These calculated values have been blurred a little, so none is exact

Crystal & Space group & System & Method & Remark & Result \\
\hline
rutile GeO2 & P42/mnm & vacancy of O next to a vacancy of O & approximate HSE06 & - & binding energy E$_b$ (n-type limit, E$_F$ = E$_c$, energy cost of separating the pair) 1.04 eV \\
alpha-quartz SiO2 & P3221 & Ga on Si's site next to Ge on Si's site & approximate HSE06 & - & binding energy E$_b$ (neutral defects, energy cost of separating the pair) 0.07 eV \\
B4 zinc oxide & - & (V$_\text{Zn}$ + V$_\text{O}$) complex & approximate HSE06 & - & binding energy E$_b$ (E$_F$ = E$_v$ + E$_g$/2, energy cost of separating the pair) 2.71 eV \\
β-Ga2O3 & C2/m & Ca on Ga's site next to Ti on Ga's site & approximate HSE06 & - & binding energy E$_b$ (Fermi level at the host's own trapped hole's level, energy cost of separating the pair) 0.63 eV \\
alpha-alumina & R$\bar{3}$c & (H$_\text{i}$ + Zn$_\text{Al}$) complex & approximate HSE06 & - & binding energy E$_b$ ((Zn$_\text{Al}$–H$_\text{i}$)$^{×}$ formed from Zn$_\text{Al}$′ + H$_\text{i}^{•}$, energy cost of separating the pair) 0.82 eV \\
2H-aluminum nitride & - & (Li$_\text{Al}$ + Ca$_\text{Al}$) complex & approximate HSE06 & - & binding energy E$_b$ ((Ca$_\text{Al}$–Li$_\text{Al}$)′′′ formed from Ca$_\text{Al}$′ + Li$_\text{Al}$′′, energy cost of separating the pair) -0.86 eV \\
2H-tungsten diselenide & - & (N$_\text{Se}$ + Cl$_\text{Se}$) complex & approximate HSE06 & - & binding energy E$_b$ (neutral defects, energy cost of separating the pair) 1.78 eV \\
diamond cubic Si & Fd-3m & As on Si's site next to Ge on Si's site & approximate HSE06 & - & binding energy E$_b$ (neutral defects, energy cost of separating the pair) -0.36 eV \\
beta-silicon nitride & - & (C$_\text{Si}$ + B$_\text{Si}$) complex & approximate HSE06 & - & binding energy E$_b$ ((B$_\text{Si}$–C$_\text{Si}$)′′′ formed from B$_\text{Si}$′ + C$_\text{Si}$′′, energy cost of separating the pair) -0.89 eV \\
monoclinic HfO2 & P21/c & N on O's site next to interstitial Cu & approximate HSE06 & N_O–Cu_i(+5) may not be converged; the host may rearrange around N_O(+3) & binding energy E$_b$ ((N$_\text{O}$–Cu$_\text{i}$)$^{•••••}$ formed from N$_\text{O}^{•••}$ + Cu$_\text{i}^{••}$, energy cost of separating the pair) -1.71 eV \\
tetragonal tin monoxide & - & (V$_\text{O}$ + F$_\text{O}$) complex & approximate HSE06 & - & binding energy E$_b$ (n-type limit, E$_F$ = E$_c$, energy cost of separating the pair) 0.16 eV \\
zincblende aluminum arsenide & F$\bar{4}$3m & (V$_\text{As}$ + O$_\text{As}$) complex & approximate HSE06 & the host may rearrange around O_As–v_As(-1); O_As–v_As can rearrange into a lower defect & binding energy E$_b$ (n-type limit, E$_F$ = E$_c$, energy cost of separating the pair) 0.39 eV \\
cubic Y2O3 & Ia-3 & Hf on Y's site next to Si on Y's site & approximate HSE06 & - & binding energy E$_b$ ((Hf$_\text{Y}$–Si$_\text{Y}$)$^{×}$ formed from Hf$_\text{Y}^{•}$ + Si$_\text{Y}$′, energy cost of separating the pair) 0.38 eV \\
diamond (carbon) & - & (Ge$_\text{C}$ + Ge$_\text{C}$) complex & approximate HSE06 & - & binding energy E$_b$ (E$_F$ = E$_v$ + E$_g$/2, energy cost of separating the pair) -2.67 eV \\
4H-silicon carbide & P6$_3$mc & (P$_\text{Si}$ + B$_\text{Si}$) complex & approximate HSE06 & - & binding energy E$_b$ ((B$_\text{Si}$–P$_\text{Si}$)$^{×}$ formed from B$_\text{Si}$′ + P$_\text{Si}^{•}$, energy cost of separating the pair) 0.7 eV \\
bromellite (beryllium oxide) & - & (H$_\text{i}$ + F$_\text{O}$) complex & approximate HSE06 & - & binding energy E$_b$ ((F$_\text{O}$–H$_\text{i}$)$^{••}$ formed from F$_\text{O}^{•}$ + H$_\text{i}^{•}$, energy cost of separating the pair) -0.54 eV \\